Estimates for ideal, clean interfaces

rhombohedral CaSnF<sub>6</sub> (01-12) covered by hexagonal Pt<sub>2</sub>B (10-10) was studied in estimated r2SCAN+rVV10 (remark: this method failed a lab check: work of separation), where its interfacial work of separation equals 0.64 J m-2.

P4/mmm NbIr(101) on I-42d SiO2(101) was studied in estimated r2SCAN+rVV10 (remark: this method failed a lab check: work of separation), where its interfacial work of separation equals 2.77 J m-2.

B-terminated CuAl2-type W<sub>2</sub>B (001) covered by Ba (110) was studied in estimated r2SCAN+rVV10 (remark: this method has passed no lab check, and failed one on pairs that react), where its interfacial work of separation equals 2.16 J m-2.

Within estimated r2SCAN+rVV10, I41/amd Sn(110) on Immm V3B4(001) is found to have an interfacial work of separation of 3.08 J m-2.

monoclinic ZnWO<sub>4</sub> (110) covered by cubic NiAl (110) was studied in estimated r2SCAN+rVV10 (remark: this method failed a lab check: work of separation), where its interfacial work of separation equals 1.35 J m-2.

Within estimated r2SCAN+rVV10, rutile-type SnO<sub>2</sub> (101) covered by Mo (110) (remark: this method failed a lab check: a work of adhesion's change between two substrates) is found to have an interfacial work of separation of 3.83 J m-2.

orthorhombic InGaN<sub>2</sub> (100) [wurtzite (11-20)] covered by tetragonal ZnSiAs<sub>2</sub> (110) was studied in estimated r2SCAN+rVV10, where its interfacial work of separation equals 1.38 J m-2.

Within estimated r2SCAN+rVV10, orthorhombic Rb<sub>2</sub>S<sub>3</sub> (110) covered by orthorhombic Ca<sub>2</sub>Ge (001) is found to have an interfacial work of separation of 0.98 J m-2.

trigonal Sm<sub>2</sub>O<sub>2</sub>S (01-11) covered by L12 NbRh<sub>3</sub> (100) was studied in estimated r2SCAN+rVV10 (remark: this method failed a lab check: work of separation), where its interfacial work of separation equals 2.11 J m-2.

Within estimated r2SCAN+rVV10, rhombohedral CdCl<sub>2</sub> (0001) covered by orthorhombic Y<sub>3</sub>Ge<sub>5</sub> (010) (remark: this method failed a lab check: work of separation) is found to have an interfacial work of separation of 0.37 J m-2.

the Tl2PtCl6(110)/La2TiO5(100) interface was studied in estimated r2SCAN+rVV10, where its interfacial work of separation equals 0.55 J m-2.

orthorhombic NaAlF<sub>4</sub> (010) covered by Heusler Co<sub>2</sub>MnSn (110) was studied in estimated r2SCAN+rVV10 (remark: this method failed a lab check: work of separation), where its interfacial work of separation equals 0.31 J m-2.

Within estimated r2SCAN+rVV10, antifluorite-type Li<sub>2</sub>O (110) covered by Au (111) (remark: this method failed a lab check: a work of adhesion's change between two substrates) is found to have an interfacial work of separation of 0.91 J m-2.

Ga<sub>2</sub>O<sub>3</sub> (0001) (corundum type) covered by Rh (111) was studied in estimated r2SCAN+rVV10 (remark: this method failed a lab check: a work of adhesion's change between two substrates), where its interfacial work of separation equals 1.49 J m-2.

Within estimated r2SCAN+rVV10, I-42m V3S(110) on Fd-3m LaRh2(111) is found to have an interfacial work of separation of 2.34 J m-2.

Within estimated r2SCAN+rVV10, Pm-3m TiRe(111) on Fm-3m PtIn2(111) is found to have an interfacial work of separation of 4 J m-2.

I41md NbP(001) on R-3m Ti8C5(01-12) was studied in estimated r2SCAN+rVV10, where its interfacial work of separation equals 3.39 J m-2.

rhombohedral KSmS<sub>2</sub> (10-14) covered by tetragonal AlInP<sub>2</sub> (112) [zincblende (110)] was studied in estimated r2SCAN+rVV10, where its interfacial work of separation equals 0.65 J m-2.

Within estimated r2SCAN+rVV10, PbFCl-type CaHBr (001) covered by rhombohedral RbHoS<sub>2</sub> (10-11) is found to have an interfacial work of separation of 0.17 J m-2.

B2 TbMg (100) covered by TiSi<sub>2</sub> (001) (Cmcm) was studied in estimated r2SCAN+rVV10, where its interfacial work of separation equals 2.67 J m-2.

Within estimated r2SCAN+rVV10, Pm-3m PrCd(100) on Cmce BaB2Se6(001) (remark: this method failed a lab check: work of separation) is found to have an interfacial work of separation of 2.84 J m-2.

anti-rutile-type Ti<sub>2</sub>N (111) covered by Pt (001) was studied in estimated r2SCAN+rVV10 (remark: this method has passed no lab check, and failed one on pairs that react), where its interfacial work of separation equals 4.55 J m-2.

Within estimated r2SCAN+rVV10, orthorhombic InI (001) covered by cubic AlP (110) is found to have an interfacial work of separation of 0.55 J m-2.

cubic BP (100) covered by hexagonal VP (10-10) was studied in estimated r2SCAN+rVV10 (remark: this method failed a lab check: work of separation), where its interfacial work of separation equals 3.2 J m-2.